Estimated by a model fitted to DFT

formula; symmetry; system; theory; result
fluorite CeO2; -; Y_Ce-V_Ce pair; surrogate HSE06; complex binding energy, Y_Ce(-1) + v_Ce(-4) → Y_Ce–v_Ce(-5) -0.23 eV
4H-SiC; -; O on C's site next to Sc on Si's site; surrogate HSE06; binding energy (positive if they attract) (Fermi level at mid-gap) 2.41 eV
2H-AlN; -; In_Al-Ni_i pair; surrogate HSE06; binding energy when E_F lies at the conduction band's bottom 0.35 eV
monoclinic HfO2; P21/c; nearest-neighbour pair of Re on the Hf sublattice and Lu substituting for Hf; estimated HSE06; binding energy of the neutral pair 3.54 eV
zinc-blende ZnSe; -; Be interstitial and interstitial Be on neighbouring sites; surrogate HSE06; binding energy at E_F = the valence band's top -1.4 eV
zinc-blende ZnTe; -; nearest-neighbor pair of interstitial N and a B atom occupying a Zn site; ML-HSE06; energy released by the reaction B_Zn(+1) + N_i(0) → B_Zn–N_i(+1) 0.65 eV
h-BN; P63/mmc; Y_B-Mn_i pair; estimated HSE06; energy released by the reaction Y_B(0) + Mn_i(+2) → Y_B–Mn_i(+2) 1.05 eV
β-Ga2O3; C2/m; Zn_Ga substitutional defect and an interstitial O atom side by side; surrogate HSE06; fixed-charge binding energy (q = +1) 0.64 eV
bixbyite In2O3; -; 1NN complex of the Ca-on-In substitution with interstitial F; ML-HSE06; energy gain upon Ca_In(-1) + F_i(0) → Ca_In–F_i(-1) 0.55 eV
monoclinic ZrO2; -; Cu on Zr's site next to Sb on Zr's site; ML-HSE06; stabilization energy of the pair in Cu_Zr(0) + Sb_Zr(+1) → Cu_Zr–Sb_Zr(+1) 0.33 eV
α-Al2O3; -; extra Cu atom between lattice sites in the first coordination shell of Ti at a site normally held by Al; ML-estimated HSE06; binding energy in the neutral charge state 2.78 eV
wurtzite GaN; -; extra, interstitial gallium atom beside fluorine on the nitrogen site; ML-HSE06; binding energy (positive if they attract) (F_N(+2) + Ga_i(+1) → F_N–Ga_i(+3)) 0.29 eV